{"formula": "(2 1 0)-oriented Cr5Ta3N4 surface", "sg": "#99", "xc": "ML-r2SCAN meta-GGA", "work function [eV]": 3.89}
{"formula": "ZrSi2 (021)/InN (10-10) contact, coincidence cell 2", "xc": "ML-r²SCAN+rVV10 with HSE06 band edges", "remark": "this method failed a lab check", "electron barrier [eV]": -0.80}
{"formula": "C6N3S2F8", "sg": "P-1", "xc": "ML-HSE06 hybrid DFT", "predicted band gap [eV]": 1.75}
{"formula": "bowieite (Rh2S3)", "case": "neutral sulfur vacancy (V_{S}), S-rich", "xc": "ML-r2SCAN meta-GGA", "formation energy [eV]": 2.67}
{"formula": "BeS", "sg": "P6222", "xc": "ML-HSE06+D3", "predicted band gap [eV]": 3.77}
{"formula": "Zn(PF6)H", "sg": "R3m", "xc": "ML-r2SCAN meta-GGA", "formation energy [eV/atom]": -2.39}
{"formula": "amorphous Ge30Ag24Te26Se20", "xc": "ML-r²SCAN+rVV10", "remark": "a learned potential made the glass", "formation energy [eV/atom]": -0.01}
{"formula": "amorphous Sb45Sn35Bi20", "xc": "ML-r²SCAN+rVV10", "remark": "a learned potential made the glass", "Young's modulus [GPa]": 36.1}